Machine-learning estimates, not calculations

ML-estimated r²SCAN+rVV10 gives CsCl-type SmRh(111) with a C40 NbGe2(0001) overlayer an interface separation energy of 3.41 J/m².